amorphous Sb73Mg16Sc11 oxide was studied in ML-r²SCAN (remark: a learned potential made the glass), where its estimated gap with tail states equals 2.67 eV.
non-crystalline Ga₇₁Ge₁₇Si₁₂ was studied in ML-HSE (remark: a learned potential made the glass), where its estimated gap without tail states equals 1.88 eV.
As₄Ga₂₁Ge₃₄S₄₁ glass was studied in ML-r2SCAN+D3 (remark: a learned potential made the glass), where its estimated gap without tail states equals 1.61 eV.
Within ML-r2SCAN+D3, amorphous Sb40Si13Ge4Te43 (remark: a learned potential made the glass) is found to have an estimated gap without tail states of 1.02 eV.